Estimated by a model fitted to DFT

Within ML-predicted r²SCAN+rVV10, W2C (010) on top of Ir (111) is found to have an interface separation energy of 5.7 J/m².